Estimates, from a fitted model

For each compound: ML-estimated direct gap [eV]; ML-estimated bulk modulus K [GPa]; ML-estimated formation enthalpy [eV/atom]; ML-estimated atomic volume [Å³ per atom]
FeNa6S4: 2.21 33.1 -1.20 21.9
PdCl4 (palladium tetrachloride): 2.11 15.7 -0.41 24.2
RbBTe: 2.52 20.1 -0.48 31.1
ZnP3Si3: 1.86 79 -0.31 19.22
Sn6Ag7TlEu9Se26: 1.71 39.1 -1.09 26.8
Ge0.5Sn0.5S: 1.46 39.6 -0.46 22.6
LiCl0.75Br0.25: 7.80 31.9 -2.04 18.30